Compound, Space group, Functional, Elastic constant C44 [GPa]
Sc3Al2Ga10Fe9Au6, "P3m1, trigonal", ML-DFT-r2SCAN, 34.6
La3Y3Mg5Si7, Pmmm, ML-DFT-r2SCAN, 54.7
LaMgGa4, "P6/mmm, hexagonal", ML-DFT-r2SCAN, 36.1
Ti3Cd3In3Au19, "Fmmm, orthorhombic", ML-DFT-r2SCAN, 32.3
Sc2ZnGa2, "C2/m, monoclinic", ML-DFT-r2SCAN, 64.8
Sc3Ni2P4, C2/m, ML-DFT-r2SCAN, 78.8
Ni7SnAs2, "I4/mmm, tetragonal", ML-DFT-r2SCAN, 76.0
Sc3Al3Ni3Pt2Rh4, "P3m1, trigonal", ML-DFT-r2SCAN, 62.3
Mn3In7, Im-3m, ML-DFT-r2SCAN, 33.9
Ca2Mg3Rh2, "C2/m, monoclinic", ML-DFT-r2SCAN, 36.8
SrAgAl4Ge2, R-3m, ML-DFT-r2SCAN, 37.8
ZrRhCu4, "F-43m, cubic", ML-DFT-r2SCAN, 68.0
FeTeO4, "Pnc2, orthorhombic", ML-DFT-r2SCAN, 62.8
Ca2Y2O5, "Ima2, orthorhombic", ML-DFT-r2SCAN, 56.2
La10V2Bi3Pb3, "R-3m, rhombohedral", ML-DFT-r2SCAN, 28.3
Sc3Mg2In, P1, ML-DFT-r2SCAN, 40.9